Surrogate-model predictions

According to ML-r2SCAN+rVV10, Fm-3m CaS(100) covered by Pnma SrCaSn(001) has a work of separation of 0.6 J m⁻².